Rough figures, taken from calculations and perturbed at random.

Our approximate HSE06 estimate of the segregation energy (from the interior of In0.5Ga0.5P) for the Si-on-Ga or Si-on-In substitutional defect at the interface of In0.5Ga0.5P on (001) GaAs (2D concentration of 1.56×10¹⁴ atoms per cm²) is about 0.06 eV.
The segregation energy per defect for a Σ3(112) grain boundary in Cu with Si at interstitial site 1, according to approximate r2SCAN (Ansatz, relaxing), is about 0.24 eV.
Method: approximate r²SCAN; property: segregation energy (from the interior of Si); structure: P replacing Ge or Si at the interface between Si0.5Ge0.5 and the Si(001) substrate (2D concentration of 0.84×10¹⁴ atoms per cm²) (remark: the alloy is an ordered stand-in); value: 0.0 eV.
In this work, the unrelaxed work of separation for a film of IrPt on a-Al2O3 (remark: a learned potential made the glass) at the approximate r²SCAN level is 1.25 J/m².
The approximate r2SCAN+rVV10 with HSE06 band edges number for the conduction offset (film less substrate) of the Pna21 LiB3O5(210)/Pna21 ZnGeN2(010) heterojunction is 2.9 eV.
Evaluating the shift of the electron barrier for the B-on-Si defect in atomic layer 4 (site 1, next to 4 Si atoms) of the Si/amorphous Co0.50Si0.50 junction, sample 3 with approximate r2SCAN (Ansatz, on VASP's structure, k points: 6) gives about 0.65 eV.
Checked the approximate r²SCAN energy relative to the main interface site (in place of Si, in the interior of Si) for Te in place of Ge or Si at the interface of Si0.5Ge0.5 on Si(110) (1.19×10¹⁴ per cm²) (remark: the alloy is an ordered stand-in) and got 0.0 eV.
Applied to monolayer MoTeSe stacked on monolayer GaS (remark: this method failed a lab check: barrier for holes), approximate r2SCAN+rVV10 with HSE06 band edges gives the hole barrier from the lower sheet into the upper as -1.19 eV.
The short answer is that the approximate r²SCAN segregation energy (from the interior of GaAs) for Cu as an interstitial at the interface of AlAs on GaAs(001) (0.78×10¹⁴ per cm²) is about -0.1 eV.
In this work, the shift of the electron barrier for Sb substituting for Si in plane 1 of the amorphous Ti0.50(Si,Ge)0.50 contact interface with Si0.5Ge0.5 (site 5, 4 Ti and 2 Si neighbors, wide sample 4) at the approximate HSE06+SOC level is -0.01 eV.
Note on a Σ3(111) grain boundary in Ir with P for its roomy atom, in a 3-fold cell: segregation energy per defect with approximate LDA (Quantum ESPRESSO, on a learned potential's structure, mesh ang: 48) is about -0.02 eV.
If you need the segregation energy per defect for a Σ3(112) grain boundary in Cu with C at interstitial site 1, approximate LDA (Quantum ESPRESSO, on a learned potential's structure) gives about -0.37 eV.
